Q: What does ML-r2SCAN+rVV10 with HSE06 band edges give for the cubic CsF(110)/tetragonal PtS(001) heterojunction, coincidence cell 2?
A: The valence offset (film less substrate) is -1.16 eV.

Q: What does ML-DFT (r2SCAN) give for a (0001)-oriented trigonal Ce₂SrO₆ surface in P-31m, #162 (from the bulk band edges)?
A: The ionization potential is 5.44 eV.

Task: estimate the ML model of a dielectric-dependent hybrid + spin-orbit coupling result for La₀.₅Bi₀.₅Al₀.₂₅Sc₀.₇₅O₃/Ba₀.₅Ca₀.₅Sn₀.₇₅Ti₀.₂₅O₃ on SrTiO₃(001) (remark: this method failed a lab check).
Answer: hole barrier from the first layer into the second 1.56 eV

Q: What does an ML model of a learned potential give for a-Ge₁₂Si₁₇Te₃₈Se₃₃?
A: The density is 4.20 g/cm³.